{"compound": "orthorhombic Li2GeO2S", "space_group": "Imm2", "method": "ML-r²SCAN", "elastic constant (C33) [GPa]": 91}
{"compound": "monoclinic Tm2Al3Ge2 (thulium aluminum germanide)", "space_group": "C2/m", "method": "ML-r²SCAN", "elastic constant (C33) [GPa]": 174}